1. orthorhombic FrSb2 [No. 44]: ML-r2SCAN and r2SCAN+rVV10 electronic part of the relative permittivity (εel) 8.0
2. monoclinic BaGe3Te4 [No. 6]: ML-r2SCAN and r2SCAN+rVV10 electronic part of the relative permittivity (εel) 16.1
3. Al4Si5Ni2As4O24 [P1]: ML-r2SCAN+U and HSE06 electronic part of the relative permittivity (εel) 2.82
4. Be2GaVN4 [I-42m]: ML-r2SCAN and HSE06 electronic part of the relative permittivity (εel) 6.17
5. Sr2CaAl2N4 [C2/c]: ML-r²SCAN r2SCAN electronic dielectric constant 5.07
6. monoclinic Li7O5Zn [No. 12]: ML-r²SCAN electronic part of the relative permittivity (εel) 3.43
7. monoclinic Mn4O12Pb2Pt2Sn [No. 11]: ML-r²SCAN r2SCAN electronic dielectric constant 6.44
8. tetragonal Ga2PSb [No. 113]: ML-r²SCAN electronic part of the relative permittivity (εel) 12.6